Approximate values from a learned model for real and hypothetical materials:

When Ge9H16B10S (P-1) is calculated with ML-r²SCAN+SOC, the CB spin-splitting coefficient α is 0.000 eV Å. We ran ML-r²SCAN+SOC on C17H15FO3S (P-1) and found that its CB spin-splitting coefficient α is 0.000 eV Å.